Estimates for ideal, clean interfaces

Within ML-predicted r²SCAN+rVV10, cementite-type Cr3C (011)/cubic HfW2 (110) is found to have a separation work of 6.7 J/m2.
Within ML-predicted r²SCAN+rVV10, tetragonal ZrSiS (001)/Chevrel-phase Mo3Te4 (10-11) is found to have a separation work of 0.5 J/m2.
Within ML-predicted r²SCAN+rVV10, tetragonal V3B2 (110)/tetragonal BiOBr (001) (remark: this method failed a lab check: work of separation) is found to have a separation work of 0.9 J/m2.
the Li (110)/MgF2 (100) interface was studied in ML-predicted r²SCAN+rVV10 (remark: this method failed a lab check: a work of adhesion's change between two substrates), where its ideal work of separation (W_sep) equals 0.6 J/m2.
Within ML-predicted r²SCAN+rVV10, tetragonal MoSi2 (001)/bcc Na (100) is found to have a separation work of 1.4 J/m2.
Within ML-predicted r²SCAN+rVV10, cubic PrB6 (111)/tetragonal Ta2Si (112) is found to have a separation work of 3.3 J/m2.
Within ML-predicted r²SCAN+rVV10, P-6m2 NbN(10-10) on P63/mmc PtSb(10-11) is found to have a separation work of 1.2 J/m2.
Within ML-predicted r²SCAN+rVV10, bcc Li (110)/cubic TbHg (111) is found to have a separation work of 1.5 J/m2.
Within ML-predicted r²SCAN+rVV10, cubic CoAl (110)/fcc Ag (100) is found to have a separation work of 2.5 J/m2.
anti-ThCr2Si2-type Gd2BiO2 (001)/tetragonal LiOH (001) was studied in ML-predicted r²SCAN+rVV10 (remark: this method failed a lab check: work of separation), where its separation work equals 1 J/m2.
Fm-3m HfN(100) on I4/mmm Ba4As2O(101) was studied in ML-predicted r²SCAN+rVV10 (remark: this method failed a lab check: work of separation), where its separation work equals 0.8 J/m2.
Within ML-predicted r²SCAN+rVV10, Fm-3m Co(100) on P63/mmc AuSn(10-10) is found to have a separation work of 2.5 J/m2.
Within ML-predicted r²SCAN+rVV10, hexagonal Ti3Se4 (10-10)/MAX-phase Zr2InN (10-10) is found to have a separation work of 1.1 J/m2.
Within ML-predicted r²SCAN+rVV10, Cmcm TiSi2(021) on Fm-3m Ir(111) is found to have a separation work of 4.6 J/m2.
Within ML-predicted r²SCAN+rVV10, Cmcm CaTi2O4(001) on Fm-3m TbTe(100) is found to have a separation work of 1.1 J/m2.
Within ML-predicted r²SCAN+rVV10, cubic TaC (100)/hexagonal TaB2 (0001) is found to have a separation work of 4 J/m2.
Within ML-predicted r²SCAN+rVV10, the Au (001)/LaScO3 (100) interface (remark: this method failed a lab check: a work of adhesion's change between two substrates) is found to have an ideal work of separation (W_sep) of 1.1 J/m2.
trigonal GeO2 (10-11)/rock-salt CdO (100) was studied in ML-predicted r²SCAN+rVV10, where its separation work equals 2 J/m2.
Within ML-predicted r²SCAN+rVV10, the Sn (100)/CdF2 (110) interface (remark: this method failed a lab check: a work of adhesion's change between two substrates) is found to have an ideal work of separation (W_sep) of 0.7 J/m2.
AlB2-type YbSi2 (11-20)/B20 PdGa (100) was studied in ML-predicted r²SCAN+rVV10, where its separation work equals 1.9 J/m2.
CrB-type NiB (010)/cubic CdSe (110) was studied in ML-predicted r²SCAN+rVV10 (remark: this method failed a lab check: work of separation), where its separation work equals 0.9 J/m2.
cubic LaPt2 (100)/tetragonal CuAu (101) was studied in ML-predicted r²SCAN+rVV10, where its separation work equals 2.5 J/m2.
L12 ScRh3 (110)/monoclinic MgWO4 (010) was studied in ML-predicted r²SCAN+rVV10 (remark: this method failed a lab check: work of separation), where its separation work equals 1.2 J/m2.
Within ML-predicted r²SCAN+rVV10, cubic TaN (100)/trigonal Mg3Nb6O11 (01-12) (remark: this method failed a lab check: work of separation) is found to have a separation work of 2.3 J/m2.